According to an ML model of the study of adsorption in HSE06 (starting from r2SCAN's structures), the (031) facet of CoGaIrY₂ in No. 44 has an adsorption energy of H by HSE06 of -0.93 eV.

At the ML-RPBE level, the (001) facet of B₁₂Hf₅Re in No. 10 shows an adsorption energy of S by RPBE of -2.08 eV.

According to ML-RPBE, the (001) facet of NbRh₅Ti₆ in No. 71 has an adsorption energy of O by RPBE of -2.38 eV.

According to ML-RPBE, the (001) facet of Au₃BaGa in No. 129 has an adsorption energy of CO by RPBE of -0.28 eV.